Ga2O3(0001) (corundum type)/Ir(001) interface
functional: ML-r2SCAN+rVV10 with HSE06 band edges
n-type barrier height: 1.94 eV